{"compound": "melt-quenched amorphous AgGeTe (atomic ratio Ag:Ge:Te = 13:5:82)", "method": "ML-r²SCAN+rVV10", "remark": "a learned potential made the glass", "ΔE_form [eV per atom]": 0.10}
{"compound": "melt-quenched amorphous Zn–In–Mg–O (39.8 at.% Zn, 5.8 at.% In, 2.9 at.% Mg and 51.5 at.% O)", "method": "ML-r²SCAN+rVV10", "remark": "a learned potential made the glass", "ΔE_form [eV per atom]": -1.63}
{"compound": "melt-quenched amorphous SiAsSbSe (atomic ratio Si:As:Sb:Se = 6:38:20:36)", "method": "ML-r²SCAN+rVV10", "remark": "a learned potential made the glass", "ΔE_form [eV per atom]": -0.06}
{"compound": "melt-quenched amorphous Zr–Nb–Al–La–O (14.7 at.% Zr, 10.8 at.% Nb, 4.6 at.% Al, 2.6 at.% La and 67.3 at.% O)", "method": "ML-r²SCAN+rVV10", "remark": "a learned potential made the glass", "ΔE_form [eV per atom]": -3.33}
{"compound": "melt-quenched amorphous Si–B–Al–O (24.9 at.% Si, 7.7 at.% B, 2.5 at.% Al and 65 at.% O)", "method": "ML-r²SCAN+rVV10", "remark": "a learned potential made the glass", "ΔE_form [eV per atom]": -2.89}
{"compound": "amorphous Si96B4 oxynitride with 92% N", "method": "ML-r²SCAN+rVV10", "remark": "a learned potential made the glass", "ΔE_form [eV per atom]": -1.18}
{"compound": "melt-quenched amorphous Hf–La–Zr–Si–O (25.2 at.% Hf, 4.4 at.% La, 2.7 at.% Zr, 1.7 at.% Si and 65.9 at.% O)", "method": "ML-r²SCAN+rVV10", "remark": "a learned potential made the glass", "ΔE_form [eV per atom]": -3.72}
{"compound": "amorphous Bi52Sb48 oxide", "method": "ML-r²SCAN+rVV10", "remark": "a learned potential made the glass", "ΔE_form [eV per atom]": -1.38}